Approximate values: calculated results with some random noise added.

According to approximate DFT-r2SCAN, the segregation energy per defect for a Σ13(510) Cu grain boundary with C at interstitial site 1 and C substituted at the loose site equals -1.1 eV.
For the Σ5(310) symmetric tilt grain boundary in Ir with Cl on the large-volume substitutional site, the segregation energy per defect at the approximate r²SCAN (Ansatz, on a learned potential's structure, mesh ang: 24) level of theory is about -2.75 eV.
Question: For a (10-13) grain boundary in Ru with S for its tight atom, what is the segregation energy per defect in approximate LDA (Quantum ESPRESSO, on a learned potential's structure, mesh ang: 32)? Answer: about -0.70 eV.
For the segregation energy per defect of a Σ11(113) grain boundary in Cu with O in hole 1 and O in hole 2, in a 2-fold cell, approximate r²SCAN (Ansatz, on a learned potential's structure, coarse mesh) yields about -0.79 eV.
